Task: estimate the ML-r2SCAN result for tetragonal Ti4CoCr3 (space group #139).
Answer: longitudinal sound speed 5.89 km/s